Estimated by a model fitted to DFT

With estimated HSE06, we obtain for a nearest-neighbor pair of Si substituting for N and B on the Ga site in wurtzite GaN a binding energy (positive if they attract) (B_Ga(+1) + Si_N(+3) → B_Ga–Si_N(+4)) of 2.69 eV.

With surrogate HSE06, we obtain for C on the O sublattice immediately neighbouring interstitial Fe in polar orthorhombic HfO2 a binding energy of the pair in charge state +8 of -1.61 eV.

Calculations on the Ta_Ga-Li_i pair in β-Ga2O3 with estimated HSE06 yield a binding energy (positive if they attract) (Fermi level at the conduction band's bottom) of 0.12 eV.

With surrogate HSE06, we obtain for C replacing a Si atom next to a Cu_Si substitution in silicon a binding energy (positive if they attract) (C_Si(0) + Cu_Si(0) → C_Si–Cu_Si(0)) of 0.49 eV.

Calculations on a single F interstitial adjacent to a single Ge atom replacing Ga in zinc-blende GaAs with estimated HSE06 yield a binding energy for Ge_Ga(+1) + F_i(-1) → Ge_Ga–F_i(0) of 0.39 eV.

With ML-estimated HSE06, we obtain for Sc substituting for Si next to an extra, interstitial Na atom in beta-Si3N4 [P63/m] a pair binding energy at total charge 0 of 0.87 eV.

Calculations on a vanadium interstitial paired with a C-for-P substitution in indium phosphide (InP) with estimated HSE06 hybrid DFT yield a binding energy (positive if they attract) (between neutral defects) of 2.02 eV.

With ML-predicted HSE06, we obtain for Mg at a site normally held by In and the La-on-Ga substitution side by side in crystalline InGaZnO4, with Ga and Zn ordered in rows a neutral complex dissociation energy of 0.41 eV.

Calculations on the nearest-neighbour pair of a vacant S site and interstitial Li in bulk 2H-MoS2 with estimated HSE06 yield a binding energy for E_F pinned at the valence band's top of 0.27 eV.

With surrogate HSE06, we obtain for the Bi_Si substitutional defect paired with substitutional Sn on the Si site at nearest-neighbour distance in 4H-SiC an energy gain upon Bi_Si(-1) + Sn_Si(0) → Bi_Si–Sn_Si(-1) of -0.1 eV.

With ML-predicted HSE06, we obtain for a nearest-neighbor pair of Ga at an O site and C substituting for Al in α-Al2O3 a complex binding energy for total charge -3 of 3.37 eV.

Calculations on the Cu_Ge-Mn_i pair in alpha-quartz GeO2 [P3121] with ML-estimated HSE06 yield a binding energy of the complex formed via Cu_Ge(-1) + Mn_i(+2) → Cu_Ge–Mn_i(+1) of 3.19 eV.